Estimates, from a fitted model

For each compound: ML-estimated optical dielectric constant; ML-estimated melting point [K]; ML-estimated band gap [electron volts]; ML-estimated heat conductivity [W/(m K)]; ML-estimated hardness [GPa]
O12Tb5W2: 4.62 2300 1.21 2.5 9.8
As2S4Zn: 6.9 720 2.19 1.5 1.05
Al2InN3: 4.74 2200 3.52 20 12.9
Ba4H2N8Sn3Zn3: 6.3 1200 1.78 2.0 5.01
rhombohedral Ga2SeSn2Te4 [R-3m]: 18.1 880 0.64 0.65 1.32
ScSbSe3: 10.7 1200 0.98 1.3 1.45
LaGd3Cl12: 3.47 950 5.73 1.1 1.25
Mg2.97Mn0.03P2: 6.7 1700 1.74 4.9 3.67
As2Mg: 8.7 1000 1.58 4.0 3.43
In3Na4P5Rb2: 6.9 990 1.32 1.6 2.47
cubic Mg0.95Fe0.05O [Fm-3m]: 3.04 2600 4.83 15 9.1
FeGe4O10Zn: 3.40 1500 3.07 3.9 8.1
Fe2MnSe4TeTl2: 9.7 990 0.76 0.8 1.29
Ba2O4Te: 3.67 1500 3.69 1.3 3.09
Cd2Si: 17.5 850 0.51 7.4 3.05
Al0.64In0.1261C0.0039Ga0.23N: 4.55 2200 4.18 12 14.5